At the ML-r²SCAN+rVV10 level, amorphous Al60Si21Ba19 oxide (remark: a learned potential made the glass) shows a ΔEf of -3.22 eV/atom.
According to ML-r²SCAN+rVV10, a-H11Mo89 (density 2.359 g/cm³) (remark: a learned potential made the glass) has a ΔEf of 0.42 eV/atom.
At the ML-r2SCAN level, Ir32Si5Zr63 metallic glass (remark: a learned potential made the glass) shows a ΔEf of -0.65 eV/atom.
At the ML-r²SCAN+rVV10 level, amorphous Hf42Ge40Zn18 oxide (remark: a learned potential made the glass) shows a ΔEf of -2.59 eV/atom.
According to ML-r²SCAN+rVV10, a-Si0.71Li0.29O1.565 (remark: a learned potential made the glass) has a ΔEf of -2.87 eV/atom.
According to ML-r²SCAN+rVV10, a-In0.61Sn0.24Si0.15O1.695 (remark: a learned potential made the glass) has a ΔEf of -1.96 eV/atom.
At the ML-r²SCAN+rVV10 level, a-Zn0.61Ta0.18Mg0.16Nb0.05O1.345 (remark: a learned potential made the glass) shows a ΔEf of -2.26 eV/atom.
At the ML-r²SCAN+rVV10 level, a-Mg0.51Ga0.42W0.07O1.35 (remark: a learned potential made the glass) shows a ΔEf of -2.45 eV/atom.
According to ML-r²SCAN+rVV10, a-Si0.42Al0.36Ta0.22O1.93 (remark: a learned potential made the glass) has a ΔEf of -3.02 eV/atom.
At the ML-r2SCAN level, Al51Ni45Ta4 metallic glass (remark: a learned potential made the glass) shows a ΔEf of -0.42 eV/atom.
According to ML-r²SCAN+rVV10, a-C0.66B0.25H0.09 (density 2.823 g/cm³) (remark: a learned potential made the glass) has a ΔEf of 0.49 eV/atom.
At the ML-r²SCAN+rVV10 level, a-Ta0.55Hf0.45O2.275 (remark: a learned potential made the glass) shows a ΔEf of -3.32 eV/atom.
According to ML-r²SCAN+rVV10, amorphous 98SiO2–2Ta2O5 (mol%) (remark: a learned potential made the glass) has a ΔEf of -2.98 eV/atom.
At the ML-r²SCAN+rVV10 level, a-Nb12S34Sb54 (remark: a learned potential made the glass) shows a ΔEf of -0.22 eV/atom.
According to ML-r2SCAN, Al11B24La65 metallic glass (remark: a learned potential made the glass) has a ΔEf of -0.11 eV/atom.
According to ML-r²SCAN+rVV10, a-Nb0.69In0.31O2.19 (remark: a learned potential made the glass) has a ΔEf of -2.61 eV/atom.